PbTiO$_{3}$/La$_{x}$Bi$_{1-x}$ScO$_{3}$ (x = 0.5) interface on KTaO$_{3}$(001) by an ML model of a dielectric-dependent hybrid + SOC (remark: this method failed a lab check) -> electron barrier from the first layer into the second 1.26 eV
Ba$_{x}$Ca$_{1-x}$HfO$_{3}$ (x = 0.5)/NaSbO$_{3}$ interface on La$_{0.5}$Y$_{0.5}$AlO$_{3}$(001) by an ML model of a dielectric-dependent hybrid + SOC (remark: this method failed a lab check) -> electron barrier from the first layer into the second -2.66 eV
β-(Al$_{x}$Ga$_{1-x}$)$_{2}$O$_{3}$ (x = 0.25)/β-(Al$_{x}$Ga$_{1-x}$)$_{2}$O$_{3}$ (x = 0.625) interface on β-Ga$_{2}$O$_{3}$(−201) by an ML model of a dielectric-dependent hybrid + SOC (remark: this method failed a lab check) -> electron barrier from the first layer into the second 0.69 eV
KNbO$_{3}$/Ba$_{x}$Pb$_{1-x}$SnO$_{3}$ (x = 0.5) interface on PbSnO$_{3}$(001) by an ML model of a dielectric-dependent hybrid + SOC (remark: this method failed a lab check) -> electron barrier from the first layer into the second 0.12 eV
BaTiO3/Ba0.5Sr0.5TiO3 on Ca0.5Pb0.5HfO3(001) by an ML model of a dielectric-dependent hybrid + SOC (remark: this method failed a lab check) -> electron barrier from the first layer into the second 0.03 eV
β-Al$_{x}$In$_{1-x}$GaO$_{3}$ (x = 0.75)/β-Al$_{0.5}$In$_{0.25}$Ga$_{1.25}$O$_{3}$ interface on β-Al$_{0.25}$In$_{0.25}$Ga$_{1.5}$O$_{3}$(010) by an ML model of a dielectric-dependent hybrid + SOC (remark: this method failed a lab check) -> electron barrier from the first layer into the second -0.28 eV
PbTiO$_{3}$/LaScO$_{3}$ interface on GdScO$_{3}$(001) by an ML model of a dielectric-dependent hybrid + SOC (remark: this method failed a lab check) -> electron barrier from the first layer into the second 2.79 eV
KTaO$_{3}$/LaInO$_{3}$ interface on Ba$_{0.5}$Pb$_{0.5}$Zr$_{0.5}$Ge$_{0.5}$O$_{3}$(001) by an ML model of a dielectric-dependent hybrid + SOC (remark: this method failed a lab check) -> electron barrier from the first layer into the second 1.32 eV
BaHf$_{x}$Ti$_{1-x}$O$_{3}$ (x = 0.25)/PbHfO$_{3}$ interface on KNbO$_{3}$(001) by an ML model of a dielectric-dependent hybrid + SOC (remark: this method failed a lab check) -> electron barrier from the first layer into the second 0.36 eV
β-Al$_{0.5}$In$_{0.25}$Ga$_{1.25}$O$_{3}$/β-AlIn$_{x}$Ga$_{1-x}$O$_{3}$ (x = 0.5) interface on β-Al$_{1.5}$In$_{0.5}$O$_{3}$(001) by an ML model of a dielectric-dependent hybrid + SOC (remark: this method failed a lab check) -> electron barrier from the first layer into the second -0.07 eV
AgTaO$_{3}$/La$_{0.5}$Bi$_{0.5}$In$_{0.5}$Y$_{0.5}$O$_{3}$ interface on Ba$_{0.5}$Sr$_{0.5}$HfO$_{3}$(001) by an ML model of a dielectric-dependent hybrid + SOC (remark: this method failed a lab check) -> electron barrier from the first layer into the second 1.09 eV
NaTaO3/K0.5Na0.5NbO3 on K0.5Ag0.5NbO3(001) by an ML model of a dielectric-dependent hybrid + SOC (remark: this method failed a lab check) -> electron barrier from the first layer into the second -0.92 eV
β-Al$_{x}$In$_{1-x}$GaO$_{3}$ (x = 0.75)/β-Al$_{1.25}$In$_{0.25}$Ga$_{0.5}$O$_{3}$ interface on β-AlGaO$_{3}$(001) by an ML model of a dielectric-dependent hybrid + SOC (remark: this method failed a lab check) -> electron barrier from the first layer into the second 0.24 eV
BaHf0.5Sn0.5O3/YIn0.5Lu0.5O3 on PbSnO3(001) by an ML model of a dielectric-dependent hybrid + SOC (remark: this method failed a lab check) -> electron barrier from the first layer into the second -0.27 eV
β-Al1.25Ga0.75O3/β-Al1.5In0.5O3 on β-Al0.75In0.5Ga0.75O3(−201) by an ML model of a dielectric-dependent hybrid + SOC (remark: this method failed a lab check) -> electron barrier from the first layer into the second 0.08 eV
BaTiO$_{3}$/KTa$_{x}$Nb$_{1-x}$O$_{3}$ (x = 0.5) interface on SrTiO$_{3}$(001) by an ML model of a dielectric-dependent hybrid + SOC (remark: this method failed a lab check) -> electron barrier from the first layer into the second -0.28 eV
β-Al0.75In0.25GaO3/β-Al0.75Ga1.25O3 on β-Y1.25Lu0.25Ga0.5O3(−201) by an ML model of a dielectric-dependent hybrid + SOC (remark: this method failed a lab check) -> electron barrier from the first layer into the second 0.10 eV
KTaO$_{3}$/Sr$_{x}$Ca$_{1-x}$HfO$_{3}$ (x = 0.5) interface on KTaO$_{3}$(001) by an ML model of a dielectric-dependent hybrid + SOC (remark: this method failed a lab check) -> electron barrier from the first layer into the second 2.49 eV
PbZr0.25Ge0.75O3/Sr0.5Ca0.5HfO3 on SrTiO3(001) by an ML model of a dielectric-dependent hybrid + SOC (remark: this method failed a lab check) -> electron barrier from the first layer into the second 2.24 eV
β-(Al$_{x}$Ga$_{1-x}$)$_{2}$O$_{3}$ (x = 0.375)/β-(In$_{x}$Ga$_{1-x}$)$_{2}$O$_{3}$ (x = 0.25) interface on β-Ga$_{2}$O$_{3}$(001) by an ML model of a dielectric-dependent hybrid + SOC (remark: this method failed a lab check) -> electron barrier from the first layer into the second -0.97 eV
β-(Al$_{x}$Ga$_{1-x}$)$_{2}$O$_{3}$ (x = 0.375)/β-AlGaO$_{3}$ interface on β-Al$_{1.25}$In$_{0.25}$Ga$_{0.5}$O$_{3}$(001) by an ML model of a dielectric-dependent hybrid + SOC (remark: this method failed a lab check) -> electron barrier from the first layer into the second 0.28 eV
BiAl₀.₂₅Sc₀.₇₅O₃/PbTiO₃ heterostructure, (001) orientation, at the in-plane lattice constant of NaSbO₃ by an ML model of a dielectric-dependent hybrid + SOC (remark: this method failed a lab check) -> electron barrier from the first layer into the second -0.82 eV
AgTaO$_{3}$/SrHf$_{x}$Sn$_{1-x}$O$_{3}$ (x = 0.25) interface on SrSnO$_{3}$(001) by an ML model of a dielectric-dependent hybrid + SOC (remark: this method failed a lab check) -> electron barrier from the first layer into the second 0.97 eV
SrZrO$_{3}$/KTa$_{x}$Nb$_{1-x}$O$_{3}$ (x = 0.5) interface on Ba$_{0.5}$Ca$_{0.5}$Hf$_{0.25}$Sn$_{0.75}$O$_{3}$(001) by an ML model of a dielectric-dependent hybrid + SOC (remark: this method failed a lab check) -> electron barrier from the first layer into the second -2.23 eV
PbTiO$_{3}$/K$_{x}$Na$_{1-x}$NbO$_{3}$ (x = 0.5) interface on LaScO$_{3}$(001) by an ML model of a dielectric-dependent hybrid + SOC (remark: this method failed a lab check) -> electron barrier from the first layer into the second -0.33 eV
PbTi$_{x}$Ge$_{1-x}$O$_{3}$ (x = 0.25)/SrZr$_{x}$Sn$_{1-x}$O$_{3}$ (x = 0.5) interface on LaGaO$_{3}$(001) by an ML model of a dielectric-dependent hybrid + SOC (remark: this method failed a lab check) -> electron barrier from the first layer into the second 2.75 eV
β-(Al$_{x}$Ga$_{1-x}$)$_{2}$O$_{3}$ (x = 0.375)/β-Al$_{0.5}$In$_{0.25}$Ga$_{1.25}$O$_{3}$ interface on β-Al$_{0.75}$In$_{0.25}$GaO$_{3}$(010) by an ML model of a dielectric-dependent hybrid + SOC (remark: this method failed a lab check) -> electron barrier from the first layer into the second -0.55 eV
CaZr$_{x}$Sn$_{1-x}$O$_{3}$ (x = 0.5)/LaScO$_{3}$ interface on BaSn$_{0.5}$Ge$_{0.5}$O$_{3}$(001) by an ML model of a dielectric-dependent hybrid + SOC (remark: this method failed a lab check) -> electron barrier from the first layer into the second 0.26 eV
β-Al1.5In0.25Ga0.25O3/β-AlGaO3 on β-Al0.5Ga1.5O3(−201) by an ML model of a dielectric-dependent hybrid + SOC (remark: this method failed a lab check) -> electron barrier from the first layer into the second -0.16 eV
β-Al$_{0.25}$In$_{0.25}$Ga$_{1.5}$O$_{3}$/β-Al$_{1.5}$In$_{0.25}$Ga$_{0.25}$O$_{3}$ interface on β-In$_{0.25}$Ga$_{1.75}$O$_{3}$(010) by an ML model of a dielectric-dependent hybrid + SOC (remark: this method failed a lab check) -> electron barrier from the first layer into the second 0.93 eV
Ba$_{x}$Sr$_{1-x}$HfO$_{3}$ (x = 0.5)/PbZrO$_{3}$ interface on SrZr$_{0.75}$Ti$_{0.25}$O$_{3}$(001) by an ML model of a dielectric-dependent hybrid + SOC (remark: this method failed a lab check) -> electron barrier from the first layer into the second -1.37 eV
BaHf0.25Ti0.75O3/SrSn0.5Ge0.5O3 on SrHf0.5Ge0.5O3(001) by an ML model of a dielectric-dependent hybrid + SOC (remark: this method failed a lab check) -> electron barrier from the first layer into the second -0.45 eV